Surrogate-model predictions

Compound & Functional & Remark & Result \\
\hline
tetragonal Fe2B(101) deposited on monoclinic HgCdO2(100) & ML-estimated r²SCAN+rVV10 & this method failed a lab check: work of separation & separation work 1.89 J/m² \\
Al3Sc(111) on NiGe(011) (MnP structure) & ML-estimated r²SCAN+rVV10 & this method has passed no lab check, and failed one on pairs that react & ideal work of separation (W_sep) 2.36 J/m² \\
cubic Ir(100) deposited on antifluorite K2Te(111) & ML-estimated r²SCAN+rVV10 & this method failed a lab check: work of separation & separation work 1.33 J/m² \\
Pm-3m LuMg(110) on Fm-3m MgO(100) & ML-estimated r²SCAN+rVV10 & this method failed a lab check: work of separation & separation work 0.97 J/m² \\